ML-r2SCAN with spin–orbit coupling gives CaGe₇P₁₂ (R3̄, No. 148) a hole-band spin splitting of 0.00 meV.

ML-r2SCAN with spin–orbit coupling predicts that C₁₅H₁₂O₄ (P1̄, No. 2) has a hole-band spin splitting of 0.00 meV.